Estimated by a model fitted to DFT

| formula | system | functional | result |
|---|---|---|---|
| α-Al₂O₃ | nickel interstitial adjacent to tin incorporated on the aluminum sublattice | estimated HSE06 | E_bind for Sn_Al[+1] + Niᵢ[+3] → (Sn_Al-Niᵢ)[+4] (positive if bound) -1.6 eV |
| 4H-SiC | lithium interstitial adjacent to a silicon-on-carbon antisite defect | ML-predicted HSE06 | E_bind for neutral defects (positive if bound) 0.36 eV |
| m-HfO₂ | nitrogen interstitial adjacent to lanthanum incorporated on the hafnium sublattice | estimated HSE06 | E_bind for La_Hf[0] + Nᵢ[+3] → (La_Hf-Nᵢ)[+3] (positive if bound) 0.79 eV |
| Si | nitrogen interstitial adjacent to a magnesium substitutional | ML-HSE06 | E_bind for Mg_Si[−1] + Nᵢ[+1] → (Mg_Si-Nᵢ)[0] (positive if bound) 1.85 eV |